{"compound": "Al1 Ga1 Hg1 Te4", "space_group": "I4̄", "method": "ML-HSE06", "estimated E_g [eV]": 1.8}
{"compound": "Li2WSe4", "space_group": "I-4", "method": "ML-r2SCAN+rVV10", "estimated E_g [eV]": 1.4}